Estimates from a network trained on simulations for known or invented materials (not first-principles results):

Cs2RbCoF6 [Immm, #71] by ML-r2SCAN+U and HSE06 → ε_s 7.4
Li2HgSiSe3S [P2_1, #4] by ML-r2SCAN meta-GGA → effective mass of electrons 0.33 mₑ
Ba2Cu3P3 [Immm], (010) surface by ML-r2SCAN meta-GGA → specific surface energy 0.67 J m⁻²
Sc2MoO6 [P2/c] by ML-r2SCAN meta-GGA → incompressibility 178 GPa
TaTi6Nb3In2S18 [Pcca], F on S's site by ML-HSE06 hybrid DFT (remark: further charges may be stable) → (0/-1) defect level above the top of the valence band 1.00 eV
BiIn2AsS2 [P3m1], N on S's site by ML-HSE06 hybrid DFT (remark: further charges may be stable) → (0/-1) defect level above the top of the valence band 0.06 eV
Ti16Sn3MoO40 [P1, #1] by ML-r2SCAN meta-GGA → modulus of rigidity 96 GPa
ZnAs2O4 [P21/c], interstitial H by ML-DD-RSH-CAM (remark: further charges may be stable) → (+1/0) defect level above the top of the valence band 4.26 eV
HfZrNbAl [Amm2, #38], (211)-oriented surface by ML-r2SCAN meta-GGA → specific surface energy 1.97 J m⁻²
Be16Al4Ga4Fe2IrRh5 [I-4, #82] by ML-r2SCAN meta-GGA → electrical resistivity at 300 K 39.2 μΩ·cm
LaAlO3/KTaO3 heterostructure (substrate: SrGeO3(001)) by an ML model of a dielectric-dependent hybrid+SOC (remark: this method failed a lab check) → VBO (LaAlO3 − KTaO3) 0.25 eV
Sc6Si [R-3, #148] by ML-r2SCAN meta-GGA → modulus of rigidity 36.2 GPa